| Compound | Symmetry | Method | Result |
|---|---|---|---|
| LaY2Ru | No. 123 | ML-r²SCAN | intraband plasma frequency 3.80 eV |
| Nb2Sb5S12 | No. 12 | ML-r2SCAN+rVV10 | intraband plasma frequency 1.28 eV |
| Dy2TiGa4Pd | No. 2 | ML-r²SCAN | intraband plasma frequency 2.49 eV |
| MgZrRuIr | No. 216 | ML-r²SCAN | intraband plasma frequency 5.91 eV |
| NiPtZn6 | No. 69 | ML-r²SCAN | intraband plasma frequency 6.97 eV |
| Sc3Ta2Ga3NiRu2 | No. 148 | ML-r²SCAN | intraband plasma frequency 1.90 eV |
| Hf2Fe3Zn2 | No. 160 | ML-r²SCAN | intraband plasma frequency 2.57 eV |
| La5Fe2Te | I4/mcm | ML-r²SCAN | intraband plasma frequency 1.85 eV |
| Pt2RhAu | Immm | ML-r²SCAN | intraband plasma frequency 6.01 eV |
| Hf5Ga16Si5C | P63/mcm | ML-r²SCAN | intraband plasma frequency 3.83 eV |
| Ni8Ga7Ge | R3 | ML-r²SCAN | intraband plasma frequency 3.98 eV |
| InSi2Te6 | No. 146 | ML-r2SCAN+rVV10 | intraband plasma frequency 1.77 eV |
| InCoIr | No. 62 | ML-r²SCAN | plasma energy ħω_p (r2SCAN) 3.53 eV |
| Ba2Mg5As3N2 | No. 176 | ML-r²SCAN | intraband plasma frequency 1.83 eV |
| HfMnZn2 | No. 187 | ML-r²SCAN | intraband plasma frequency 3.24 eV |
| Hf2PdSn | Pmma | ML-r²SCAN | intraband plasma frequency 3.80 eV |
| V2MnSi6 | No. 17 | ML-r²SCAN | intraband plasma frequency 1.64 eV |
| Mg10Ga2BiAs6 | No. 8 | ML-r²SCAN | intraband plasma frequency 1.71 eV |
| SmTiSn15Te18S2 | P3m1 | ML-r²SCAN | intraband plasma frequency 0.88 eV |
| MgTiSc2 | P4/mmm | ML-r²SCAN | intraband plasma frequency 2.21 eV |
| Y2Hf3AlInPt8 | No. 5 | ML-r²SCAN | intraband plasma frequency 2.68 eV |
| Ta5Ru6Al | No. 71 | ML-r²SCAN | intraband plasma frequency 3.38 eV |
| YMg2Zn9Ir6 | No. 61 | ML-r²SCAN | intraband plasma frequency 3.46 eV |
| Sc6GeTe5 | No. 12 | ML-r²SCAN | intraband plasma frequency 3.17 eV |